Estimates for ideal, clean interfaces

| compound | functional | remark | result |
|---|---|---|---|
| TiTc(110)/RbCaF3(110) | ML-estimated r²SCAN+rVV10 | this method failed a lab check: work of separation | work of separation (WoS) 0.8 J/m^2 |
| Ir3Si(001)/AlGaAs2(001) [zincblende (100)] | ML-estimated r²SCAN+rVV10 | this method failed a lab check: work of separation | work of separation (WoS) 2.5 J/m^2 |
| LiPd(10-10)/AgAlSe2(101) | ML-estimated r²SCAN+rVV10 | this method failed a lab check: work of separation | work of separation (WoS) 1.7 J/m^2 |
| P-3m1 MgI2(01-11) on I-42m Cu2CdGeSe4(001) | ML-estimated r²SCAN+rVV10 | - | work of separation (WoS) 0.3 J/m^2 |
| TbN(100)/tetragonal ZrO2(001) | ML-estimated r²SCAN+rVV10 | - | work of separation (WoS) 1.7 J/m^2 |
| ZrSiSe(001)/Al(100) | ML-estimated r²SCAN+rVV10 | - | work of separation (WoS) 0.5 J/m^2 |
| I4/mcm Co2B(101) on P-3m1 SrZn2As2(10-11) | ML-estimated r²SCAN+rVV10 | this method failed a lab check: work of separation | work of separation (WoS) 2 J/m^2 |
| P4132 Ta3Al2C(110) on Fm-3m Au(110) | ML-estimated r²SCAN+rVV10 | - | work of separation (WoS) 4 J/m^2 |
| VH2(110)/YGe(111) | ML-estimated r²SCAN+rVV10 | - | work of separation (WoS) 2 J/m^2 |
| NiAl(110)/Pt2Si(112) | ML-estimated r²SCAN+rVV10 | - | work of separation (WoS) 3.5 J/m^2 |
| ZrB12(100)/GeSb2Te4(0001) | ML-estimated r²SCAN+rVV10 | this method failed a lab check: work of separation | work of separation (WoS) 0.9 J/m^2 |
| Ag(001)–NbB(111) interface | ML-estimated r²SCAN+rVV10 | this method has passed no lab check, and failed one on pairs that react | interfacial cleavage energy 2.6 J/m^2 |
| CuMnAs(100)/BaF2(111) | ML-estimated r²SCAN+rVV10 | this method failed a lab check: work of separation | work of separation (WoS) 0.8 J/m^2 |
| BiTi8O7(010)/BaAgP(0001) | ML-estimated r²SCAN+rVV10 | this method failed a lab check: work of separation | work of separation (WoS) 1.1 J/m^2 |
| Ba(110)–Ti-ended Ti2SnC(0001) interface | ML-estimated r²SCAN+rVV10 | this method has passed no lab check, and failed one on pairs that react | interfacial cleavage energy 1.8 J/m^2 |
| Mo5Ge3(110)/Sr3GeO(100) | ML-estimated r²SCAN+rVV10 | this method failed a lab check: work of separation | work of separation (WoS) 1.5 J/m^2 |
| Co2Al9(011)/Mo3Ge(111) | ML-estimated r²SCAN+rVV10 | - | work of separation (WoS) 4.3 J/m^2 |
| Pd(100)/Si(111) | ML-estimated r²SCAN+rVV10 | this method failed a lab check: work of separation | work of separation (WoS) 4.1 J/m^2 |
| RuS2(100)/NaCl(100) | ML-estimated r²SCAN+rVV10 | - | work of separation (WoS) 0.6 J/m^2 |
| Pmmn Cu3Al(100) on P63/mmc Hf3Al3C5(0001) | ML-estimated r²SCAN+rVV10 | - | work of separation (WoS) 3 J/m^2 |
| NdCd(110)/Cu2SnS3(010) | ML-estimated r²SCAN+rVV10 | this method failed a lab check: work of separation | work of separation (WoS) 2.4 J/m^2 |
| WB(001)/BeF2(10-11) | ML-estimated r²SCAN+rVV10 | this method failed a lab check: work of separation | work of separation (WoS) 0.8 J/m^2 |
| Au(110)/NbAs(101) | ML-estimated r²SCAN+rVV10 | - | work of separation (WoS) 2.5 J/m^2 |
| Ni(111)–Zr-ended SrZrO3(010) interface | ML-estimated r²SCAN+rVV10 | this method failed a lab check: a work of adhesion's change between two substrates | interfacial cleavage energy 1.6 J/m^2 |
| TaB2(10-11)/InN(11-20) | ML-estimated r²SCAN+rVV10 | this method failed a lab check: work of separation | work of separation (WoS) 1.8 J/m^2 |
| R-3m Bi2Te3(0001) on R-3m Ba3As2O8(0001) | ML-estimated r²SCAN+rVV10 | - | work of separation (WoS) 0.2 J/m^2 |
| Fd-3m YNi2(111) on Pm-3m RuAl(111) | ML-estimated r²SCAN+rVV10 | - | work of separation (WoS) 4.2 J/m^2 |
| Cmcm LaRh(010) on Pmmn Cu3Ge(100) | ML-estimated r²SCAN+rVV10 | - | work of separation (WoS) 1.9 J/m^2 |
| TaSb2(001)/Cr2O3(01-12) | ML-estimated r²SCAN+rVV10 | this method failed a lab check: work of separation | work of separation (WoS) 2.8 J/m^2 |
| Pr2O2S(01-11)/MgCN2(01-12) | ML-estimated r²SCAN+rVV10 | - | work of separation (WoS) 0.8 J/m^2 |
| Pnma IrGe(011) on Fm-3m Pd(111) | ML-estimated r²SCAN+rVV10 | - | work of separation (WoS) 3.3 J/m^2 |
| SrPd2(110)/ZrMo2(110) | ML-estimated r²SCAN+rVV10 | - | work of separation (WoS) 4 J/m^2 |